YAl3(BO3)4 (R32, rhombohedral), Si_Al / ML-r2SCAN with HSE06 band edges (remark: further charges may be stable) / (0/1−) defect level above the top of the valence band: 6.63 eV
H33C28N15 (P4/m, tetragonal) / ML-r2SCAN+rVV10 / estimated energy band gap: 4.32 eV